A fitted model's guesses.

We ran ML-r²SCAN on CdInGaS4 in No. 44 and found that its mean electron mass is 0.207 electron masses.

We ran ML-r²SCAN on K2MoSi6O15 in No. 2 and found that its mean electron mass is 28 electron masses.

We ran ML-r²SCAN on Y5Bi5As4N6O40 in I-4m2 and found that its mean electron mass is 4.8 electron masses.

We ran ML-r2SCAN+rVV10 on RbMgRhF6 in No. 149 and found that its mean electron mass is 23.8 electron masses.